Estimated by a model fitted to DFT

Formula  System  Functional  Pair binding energy (positive = bound) for EF at midgap [eV]
sapphire (Al2O3)  nearest-neighbor Li_Al–Ge_Al pair  surrogate HSE06 hybrid DFT  1.18